{"formula": "Ni₂O₁₂Th₇", "sg": "I4/mmm", "xc": "ML-r²SCAN", "polaron binding energy E_pol (electron) [meV]": 114}
{"formula": "BiFTe", "sg": "P6₃/mmc", "xc": "ML-r²SCAN", "polaron binding energy E_pol (electron) [meV]": 21}
{"formula": "AgS₂Y", "sg": "P3̄m1", "xc": "ML-r²SCAN", "polaron binding energy E_pol (electron) [meV]": 44}
{"formula": "Lu₂S₂Te", "sg": "Immm", "xc": "ML-r²SCAN", "polaron binding energy E_pol (electron) [meV]": 39}
{"formula": "Ba3CaPbO6", "sg": "R-3c", "xc": "ML-r²SCAN", "polaron binding energy E_pol (electron) [meV]": 121}
{"formula": "Ba₂In₂Te₃", "sg": "I2₁3", "xc": "ML-r²SCAN+rVV10 and r²SCAN", "polaron binding energy E_pol (electron) [meV]": 15}
{"formula": "CaB2C2", "sg": "I4/mcm", "xc": "ML-r²SCAN", "polaron binding energy E_pol (electron) [meV]": 29}
{"formula": "Ca2TiSe4", "sg": "Pbam", "xc": "ML-r²SCAN+rVV10 and r²SCAN", "polaron binding energy E_pol (electron) [meV]": 62}